Output of a DFT surrogate for known or invented materials.

ML-DFT-r2SCAN run on CuBe₂BS₄ (I4̄, #82) finished: r2SCAN high-frequency relative permittivity = 6.14
ML-DFT-HSE06 run on YIrAu₂ (P4/mmm, #123) finished: estimated band gap = 0.00 eV
ML-DFT-r2SCAN run on amorphous Ni85Hf7B8 (remark: a learned potential made the glass; the modulus is about 15% above a fully relaxed glass's) finished: Young's modulus E = 125 GPa
ML-DFT-r2SCAN run on laurionite-type Ba(OH)Cl finished: hole effective mass mp* = 4.1 m_e
ML-DFT-r2SCAN run on Li2Ni6O7 (Fm-3m), (311) surface finished: surface energy σ = 1.51 J m-2
ML-r2SCAN+U run on Mg16Mo15SbO48 (P-1), (1-10) surface finished: surface energy σ = 1.41 J m-2
ML-r2SCAN+rVV10 run on CdMn3S4 (P-4m2) finished: shear modulus μ = 17.1 GPa
ML-DFT-r2SCAN run on AlSnF7 (Imma), (101) surface finished: IP = 10.14 eV
ML-DFT-r2SCAN run on La2CeYTi2O10 (Pm) finished: hole effective mass mp* = 34 m_e
ML-r2SCAN+rVV10 run on rosiaite-type PbSb₂O₆ (112̄0)/cubic CaO (100) interface, coincidence cell 2 (remark: this method failed a lab check) finished: W_sep = 1.14 J m-2
ML-DFT-r2SCAN run on LaPdNi₄ (P31m, #157) finished: Drude plasma frequency = 2.98 eV
ML-r2SCAN+rVV10 run on amorphous Cu31Zr28Al24Mg17 oxynitride with 8% N (remark: a learned potential made the glass) finished: dens. = 4.60 g/cm^3
ML-DFT-r2SCAN run on MgGa₅S₇N (202̄1) surface (P6̄m2, #187) finished: surface energy σ = 0.65 J m-2
ML-DFT-r2SCAN run on MnRuRhSi (F4̄3m, #216), paired Si-on-Rh and Rh-on-Si antisites, charge: 0 finished: total energy change on exchanging the positions of two nearby atoms = 1.95 eV
ML-DFT-r2SCAN run on Li₃In(IO₃)₆ (P1̄, #2) finished: CBM effective mass = 1.74 m_e
ML-r2SCAN+U+rVV10 run on CsPb₂VBr₈ (P1̄, #2) finished: hole effective mass mp* = 4.1 m_e